Values estimated by a neural network for materials that may not exist

[ML-HSE06] AgMg2AlO4 (silver magnesium aluminum oxide) (I-42m, no. 121), (112) slab, from the bulk band edges: IP = 6.3 eV
[ML-r2SCAN] AgScSeTe (Cm, no. 8): m_e* = 0.9 m_e